Machine-learning estimates, not calculations

We ran ML-estimated HSE06 hybrid DFT on hafnium replacing silicon paired with chromium at an interstitial site in alpha-quartz O2Si in P3_221 and found that its association energy (neutral defects, energy released on pairing) is 0.61 eV.